Estimates for ideal, clean interfaces

crystal, functional, work of separation (WoS) [J/m²]
α-V3S(110)/orthorhombic VB(010), surrogate r²SCAN+rVV10, 4.15
Fd-3m HfMo2(111) on Fd-3m Pd13Te3(111), surrogate r²SCAN+rVV10, 5